Estimates for ideal, clean interfaces

Calculations on a film of MgB2(10-11) on CrSi2(10-10) with ML-predicted r2SCAN+rVV10 (remark: this method failed a lab check: work of separation) yield an interfacial work of separation of 3.25 J m-2.
Calculations on a film of Sn(100) on Ag(110) with ML-predicted r2SCAN+rVV10 yield an interfacial work of separation of 1.6 J m-2.
Calculations on a film of LaCuO3(11-20) on TmIn3(110) with ML-predicted r2SCAN+rVV10 yield an interfacial work of separation of 3.65 J m-2.
Calculations on a film of triclinic HfZrO4(101) [baddeleyite (-101)] on AlF3(11-20) with ML-predicted r2SCAN+rVV10 yield an interfacial work of separation of 2.04 J m-2.
Calculations on a film of MoP2(010) on TeO3(10-11) with ML-predicted r2SCAN+rVV10 (remark: this method failed a lab check: work of separation) yield an interfacial work of separation of 3.09 J m-2.
Calculations on P6/mmm NbAu2(10-10) on R-3m Bi(0001) with ML-predicted r2SCAN+rVV10 yield an interfacial work of separation of 1.98 J m-2.
With ML-predicted r2SCAN+rVV10, we obtain for a film of cubic GeTe(111) on hexagonal ZnS(10-10) [4H polytype] an interfacial work of separation of 0.45 J m-2.
Calculations on a film of Ir3Si(001) on VN(100) with ML-predicted r2SCAN+rVV10 yield an interfacial work of separation of 2.86 J m-2.
With ML-predicted r2SCAN+rVV10, we obtain for Fd-3m YIr2(100) on Pna21 MgGeN2(010) (remark: this method failed a lab check: work of separation) an interfacial work of separation of 2.7 J m-2.
Calculations on a film of NbC(100) on SrMg2Bi2(0001) with ML-predicted r2SCAN+rVV10 (remark: this method failed a lab check: work of separation) yield an interfacial work of separation of 0.93 J m-2.
With ML-predicted r2SCAN+rVV10, we obtain for a film of MgAl2O4(110) on InS(100) an interfacial work of separation of 0.57 J m-2.
Calculations on I41md NbP(001) on Fm-3m HgF2(111) with ML-predicted r2SCAN+rVV10 (remark: this method failed a lab check: work of separation) yield an interfacial work of separation of 4.03 J m-2.